Surrogate-model predictions

Calculations on substitutional Te on the Si site directly beside the O-on-C substitution in 3C-SiC with surrogate HSE06 yield a binding energy (positive if they attract) (O_C(0) + Te_Si(+2) → O_C–Te_Si(+2)) of 1.97 eV.

With surrogate HSE06, we obtain for a complex of a single Na interstitial and interstitial Cr at nearest-neighbour separation in silicon a binding energy (positive if they attract) (Cr_i(0) + Na_i(+1) → Cr_i–Na_i(+1)) of 0.3 eV.

With estimated HSE06, we obtain for a Ca_Si substitution next to a fluorine atom occupying an oxygen site in alpha-quartz SiO2 in P3221 a binding energy (positive if they attract) (Ca_Si(-2) + F_O(-1) → Ca_Si–F_O(-3)) of -0.41 eV.

Calculations on Ba at a site normally held by In next to one Zn atom in place of a host In atom in bixbyite In2O3 in Ia-3 with ML-predicted HSE06 yield a binding energy with the Fermi level at mid-gap of 0.16 eV.

Calculations on substitutional C on the O sublattice paired with Fe at a Hf site in monoclinic HfO2 with ML-HSE06 yield a binding energy (positive if they attract) (C_O(-2) + Fe_Hf(-1) → C_O–Fe_Hf(-3)) of -0.22 eV.

With ML-estimated HSE06, we obtain for a K_i interstitial beside the O vacancy in monoclinic Ga2O3 a binding energy for all-neutral constituents of 0.22 eV.

With surrogate HSE06, we obtain for one Cl atom in place of a host O atom with Sn on the La sublattice as its nearest neighbour in hexagonal La2O3 in P-3m1 a neutral-state association energy of 2.74 eV.

With ML-predicted HSE06, we obtain for a La_Al substitution next to a Li atom at an interstitial site in θ-Al2O3 a binding energy (positive if they attract) (La_Al(0) + Li_i(+1) → La_Al–Li_i(+1)) of 0.22 eV.

With estimated HSE06, we obtain for a nearest-neighbor pair of substitutional Li on the B sublattice and Cu at a B site in h-BN in P63/mmc a binding energy of the -4 complex of -2.14 eV.

With ML-estimated HSE06, we obtain for the H interstitial with Sc occupying one Ga site as its nearest neighbour in CuAu-type InGaAs2 (an ordered alloy) an energy released by the reaction Sc_Ga(0) + H_i(+1) → Sc_Ga–H_i(+1) of 0.2 eV.

Calculations on the O vacancy and S substituting for O on neighbouring sites in Hf0.5Zr0.5O2 in hafnia's polar orthorhombic form, with Hf and Zr in alternate (001) planes with ML-estimated HSE06 yield a stabilization energy of the pair in S_O(+6) + v_O(+2) → S_O–v_O(+8) of -0.81 eV.

With ML-HSE06, we obtain for B replacing a Mg atom paired with a Zn_Mg substitution in rock-salt MgO a complex binding energy for total charge 0 of 0.82 eV.